Machine-learning estimates, not calculations

At the ML-estimated hybrid DFT (HSE06) level, the potassium interstitial complexed with a substitutional lithium impurity at the silicon site in α-quartz SiO2 (remark: shallow levels aren't counted) shows a (+1/0) level's depth below the conduction band minimum of 6.59 eV.
At the ML-predicted hybrid DFT (HSE06) level, a substitutional nickel impurity at the lanthanum site complexed with a substitutional manganese impurity at the aluminum site in rhombohedral LaAlO3 (R-3c, #167) (remark: shallow levels aren't counted) shows a (0/-1) level's depth below the conduction band minimum of 3.42 eV.
At the surrogate hybrid DFT (HSE06) level, the potassium interstitial complexed with a substitutional boron impurity at the silicon site in hafnon (HfSiO4) (remark: shallow levels aren't counted) shows a (+1/0) level's depth below the conduction band minimum of 6.34 eV.
At the surrogate hybrid DFT (HSE06) level, the manganese interstitial complexed with a substitutional zinc dopant in Si (remark: shallow levels aren't counted) shows a (0/-1) level's depth below the conduction band minimum of 0.01 eV.
At the ML-estimated hybrid DFT (HSE06) level, a substitutional titanium impurity at the zinc site complexed with a substitutional calcium impurity at the zinc site in ZnO (remark: shallow levels aren't counted) shows a (+2/+1) level's depth below the conduction band minimum of 0.18 eV.
At the surrogate hybrid DFT (HSE06) level, a substitutional phosphorus dopant complexed with a substitutional silver dopant in Ge (remark: shallow levels aren't counted) shows a (0/-1) level's depth below the conduction band minimum of 0.41 eV.
At the surrogate hybrid DFT (HSE06) level, a gallium vacancy complexed with a substitutional chlorine impurity at the arsenic site in GaAs (remark: shallow levels aren't counted) shows a (+1/0) level's depth below the conduction band minimum of 1.25 eV.
According to surrogate hybrid DFT (HSE06), a substitutional strontium impurity at the aluminum site complexed with a substitutional calcium impurity at the aluminum site in α-Al2O3 (remark: shallow levels aren't counted) has a (+2/+1) level's depth below the conduction band minimum of 7.66 eV.
At the ML-predicted hybrid DFT (HSE06) level, B on Be's site next to In on Be's site in wurtzite BeO (P63mc) (remark: shallow levels aren't counted) shows a (0/-2) level's depth below the conduction band minimum of 2.04 eV.
According to estimated hybrid DFT (HSE06), a substitutional titanium impurity at the germanium site complexed with a substitutional calcium impurity at the germanium site in quartz-type GeO2 (remark: shallow levels aren't counted) has a (+1/0) level's depth below the conduction band minimum of 4.51 eV.
At the surrogate hybrid DFT (HSE06) level, As on Mg's site next to Ca on Mg's site in MgO (Fm-3m) (remark: shallow levels aren't counted) shows a (+3/+2) level's depth below the conduction band minimum of 4.43 eV.
According to estimated hybrid DFT (HSE06), a substitutional vanadium impurity at the silicon site complexed with a substitutional scandium impurity at the carbon site in 4H-SiC (remark: shallow levels aren't counted) has a (+2/+1) level's depth below the conduction band minimum of 2.55 eV.
According to estimated hybrid DFT (HSE06), Lu on Zr's site next to Sr on Zr's site in monoclinic ZrO2 (P21/c) (remark: shallow levels aren't counted) has a (-1/-3) level's depth below the conduction band minimum of 3.55 eV.
At the estimated hybrid DFT (HSE06) level, a substitutional iron impurity at the lanthanum site complexed with a substitutional arsenic impurity at the oxygen site in hexagonal La2O3 (P-3m1, #164) (remark: shallow levels aren't counted) shows a (-1/-2) level's depth below the conduction band minimum of 2.22 eV.
According to ML-estimated hybrid DFT (HSE06), a substitutional sodium impurity at the gallium site complexed with a substitutional boron impurity at the gallium site in monoclinic Ga2O3 (remark: shallow levels aren't counted) has a (0/-1) level's depth below the conduction band minimum of 2.93 eV.
At the ML-predicted hybrid DFT (HSE06) level, a substitutional silicon impurity at the tin site complexed with a substitutional sodium impurity at the tin site in rutile SnO2 (P42/mnm, #136) (remark: shallow levels aren't counted) shows a (+2/+1) level's depth below the conduction band minimum of 2.66 eV.
According to surrogate hybrid DFT (HSE06), Na on Ga's site next to Re on Ga's site in CuAu-I ordered InGaAs2 (P-4m2) (an ordered alloy) (remark: shallow levels aren't counted) has a (0/-1) level's depth below the conduction band minimum of 0.01 eV.
According to estimated hybrid DFT (HSE06), a substitutional iron impurity at the zinc site complexed with a substitutional carbon impurity at the tellurium site in ZnTe (remark: shallow levels aren't counted) has a (-1/-2) level's depth below the conduction band minimum of 1.31 eV.
According to surrogate hybrid DFT (HSE06), Y on Ga's site next to interstitial Cr in wurtzite GaN (P63mc) (remark: shallow levels aren't counted) has a (+2/+1) level's depth below the conduction band minimum of 1.5 eV.